Predictions of a model fitted to DFT for real and hypothetical materials (not calculations):

Task: estimate the ML-r2SCAN result for the Ti impurity in Ni at T = 600 K.
Answer: ΔG_seg (bulk → GB) -0.40 eV

Task: estimate the ML-r2SCAN result for In in Al at 800 K.
Answer: ΔG_seg (bulk → GB) -0.50 eV

Q: What does ML-r2SCAN give for Na in Ag at 850 K?
A: The ΔG_seg (bulk → GB) is -0.23 eV.

Task: estimate the ML-r2SCAN result for the In impurity in Ni at T = 600 K.
Answer: ΔG_seg (bulk → GB) -0.74 eV

Task: estimate the ML-r2SCAN result for Fe in an hcp Co matrix (T = 400 K).
Answer: ΔG_seg (bulk → GB) -0.14 eV

Q: What does ML-r2SCAN give for Fe in Mo at 600 K?
A: The ΔG_seg (bulk → GB) is -0.63 eV.

Task: estimate the ML-r2SCAN result for Li in Co at 700 K.
Answer: ΔG_seg (bulk → GB) -0.23 eV

Q: What does ML-r2SCAN give for the Ti impurity in Ru at T = 500 K?
A: The ΔG_seg (bulk → GB) is -0.28 eV.

Q: What does ML-r2SCAN give for the Te impurity in Cu at T = 850 K?
A: The ΔG_seg (bulk → GB) is -0.92 eV.

Q: What does ML-r2SCAN give for Sb in Au at 500 K?
A: The ΔG_seg (bulk → GB) is -0.37 eV.

Q: What does ML-r2SCAN give for Fe in Al at 800 K?
A: The ΔG_seg (bulk → GB) is -0.35 eV.

Task: estimate the ML-r2SCAN result for the Bi impurity in Ag at T = 750 K.
Answer: ΔG_seg (bulk → GB) -0.31 eV

Q: What does ML-r2SCAN give for Sn in Ru at 650 K?
A: The ΔG_seg (bulk → GB) is -0.69 eV.

Q: What does ML-r2SCAN give for Y in Al at 800 K?
A: The ΔG_seg (bulk → GB) is -0.91 eV.

Task: estimate the ML-r2SCAN result for Sn in Ag at 850 K.
Answer: ΔG_seg (bulk → GB) -0.13 eV

Q: What does ML-r2SCAN give for the Cr impurity in Ag at T = 750 K?
A: The ΔG_seg (bulk → GB) is -0.03 eV.

Q: What does ML-r2SCAN give for the In impurity in Ag at T = 550 K?
A: The ΔG_seg (bulk → GB) is -0.13 eV.

Q: What does ML-r2SCAN give for the C impurity in Mo at T = 600 K?
A: The ΔG_seg (bulk → GB) is -2.26 eV.

Q: What does ML-r2SCAN give for the Cl impurity in Ta at T = 650 K?
A: The ΔG_seg (bulk → GB) is -1.93 eV.

Task: estimate the ML-r2SCAN result for Mn in Ni at 800 K.
Answer: ΔG_seg (bulk → GB) -0.21 eV

Task: estimate the ML-r2SCAN result for the Tl impurity in Cu at T = 850 K.
Answer: ΔG_seg (bulk → GB) -0.72 eV

Task: estimate the ML-r2SCAN result for the Cl impurity in W at T = 400 K.
Answer: ΔG_seg (bulk → GB) -2.81 eV

Q: What does ML-r2SCAN give for Pd in Mo at 750 K?
A: The ΔG_seg (bulk → GB) is -1.14 eV.

Task: estimate the ML-r2SCAN result for the Tl impurity in Pd at T = 600 K.
Answer: ΔG_seg (bulk → GB) -0.27 eV